Surrogate-model predictions

Formula & Symmetry & Case & Functional & Result \\
\hline
diamond cubic Si & Fd-3m & interstitial Cr beside an extra, interstitial C atom & estimated HSE06 & binding energy (positive if they attract) (C_i(-1) + Cr_i(+1) → C_i–Cr_i(0)) 2.08 eV \\
wurtzite AlN & P63mc & Ga_N substitutional defect next to Zn on the Al sublattice & ML-estimated HSE06 & binding energy (positive if they attract) (Ga_N(+2) + Zn_Al(-1) → Ga_N–Zn_Al(+1)) 2.2 eV \\
β-Ga2O3 & - & F on the O site paired with W at a Ga site & estimated HSE06 & binding energy for E_F pinned at mid-gap -0.79 eV \\
monoclinic ZrO2 & - & Mn_i-Ni_i complex & surrogate HSE06 & binding energy of the pair in charge state -1 0.54 eV \\
zinc-blende ZnSe & F-43m & W substituting for Zn in the first coordination shell of the C_Zn substitutional defect & surrogate HSE06 & defect-pair binding energy for C_Zn(-1) + W_Zn(0) → C_Zn–W_Zn(-1) 0.95 eV \\
zinc-blende GaP & - & one Be atom in place of a host Ga atom adjacent to the Nb-on-Ga substitution & ML-predicted HSE06 & binding energy with pair and constituents neutral 1.5 eV \\
α-quartz SiO2 & - & carbon replacing an oxygen atom paired with an extra, interstitial oxygen atom & ML-estimated HSE06 & fixed-charge binding energy for C_O(+1) + O_i(0) → C_O–O_i(+1) 5.59 eV \\
orthorhombic Si2N2O & - & Hf on the Si sublattice next to F at a site normally held by O & ML-predicted HSE06 & binding energy (positive if they attract) (F_O(-1) + Hf_Si(0) → F_O–Hf_Si(-1)) 1.03 eV \\
monoclinic HfO2 & P21/c & Si_Hf-Mn_i pair & ML-predicted HSE06 & reaction energy gain for Si_Hf(-1) + Mn_i(-1) → Si_Hf–Mn_i(-2) 1.03 eV \\
fluorite CaF2 & - & Mg_Ca substitutional defect with Y occupying one Ca site as its nearest neighbour & ML-predicted HSE06 & binding energy of the +1 complex 0.16 eV \\
bulk 2H-MoS2 & - & F on the S site next to an O_i interstitial & estimated HSE06 & binding energy (positive if they attract) (between neutral defects) 0.51 eV \\
germanium & - & Ga_Ge substitutional defect and an interstitial K atom on neighbouring sites & ML-estimated HSE06 & binding energy (positive if they attract) (between neutral defects) 1.17 eV \\
3C-SiC & - & Ni_i defect adjacent to Li on the C sublattice & surrogate HSE06 & defect-pair binding energy for Li_C(0) + Ni_i(0) → Li_C–Ni_i(0) 1.81 eV \\
wurtzite ZnO & P63mc & single C atom replacing Zn immediately neighbouring interstitial Zn & estimated HSE06 & Fermi-level-dependent binding energy at the conduction band's bottom 2.38 eV \\
rutile GeO2 & - & vacancy of Ge next to interstitial Cu & estimated HSE06 & binding energy for all-neutral constituents 6.45 eV \\
zinc-blende GaAs & - & Li on Ga's site next to Mg on Ga's site & ML-estimated HSE06 & Fermi-level-dependent binding energy at the valence band's top 0.28 eV \\
α-GaN & - & Li on the Ga sublattice directly beside Cr at an interstitial site & ML-HSE06 & complex binding energy with E_F at the valence band's top 3.02 eV \\
rhombohedral LaAlO3 & R-3c & Nb on Al's site next to interstitial vanadium (V, which isn't a vacancy) & estimated HSE & binding energy E$_b$ (positive = bound) for (Nb$_{Al}$-vanadium$_{i}$)$^{+1}$ from Nb$_{Al}^{+1}$ + vanadium$_{i}^{0}$ 0.95 eV \\
θ-Al2O3 & - & Ag substituting for Al adjacent to Ga on the Al sublattice & ML-estimated HSE06 & energy lowering upon pairing, Ag_Al(0) + Ga_Al(0) → Ag_Al–Ga_Al(0) 0.03 eV \\
bixbyite Y2O3 & - & Ge on Y's site next to interstitial Mn & surrogate HSE06 & complex binding energy for total charge +5 -0.24 eV \\
bixbyite In2O3 & - & complex of S substituting for O and Se in place of one O atom & estimated HSE06 & binding energy (positive if they attract) (S_O(+2) + Se_O(0) → S_O–Se_O(+2)) 0.68 eV \\
β-Si3N4 & - & Hf atom occupying a Si site paired with Zr substituting for Si & ML-predicted HSE06 & binding energy (positive if they attract) (Fermi level at the conduction band's bottom) -0.93 eV \\
Hf0.5Zr0.5O2 in hafnia's polar orthorhombic form, with Hf and Zr in alternate (001) planes & - & P_O-N_i pair & ML-estimated HSE06 & binding energy evaluated at mid-gap 1.67 eV \\
anatase TiO2 & - & substitutional Zn on the Ti site immediately neighbouring substitutional Zn on the Ti site & ML-HSE06 & complex binding energy for total charge +2 0.71 eV \\